Approximate values from a learned model for real and hypothetical materials (not calculations)

Calculations on the (01-12) facet of Y2Pt4SiPb (P-3m1) with ML-DFT-PBEsol yield a work function of 3.95 eV. Calculations on LiAlO2(100) (γ-LiAlO2 structure) covered by Os(0001) with ML-r2SCAN+rVV10 (remark: this method failed a lab check) yield a work of separation of 0.67 J/m². With ML-r2SCAN+rVV10 with HSE06 band edges, we obtain for P4/nmm PbClF(001) on P63/mmc WSe2(0001) a valence offset (film less substrate) of -3.02 eV. With ML-hybrid DFT (HSE06), we obtain for Ca2PdH4 (Pnma) an estimated band gap of 2.24 eV.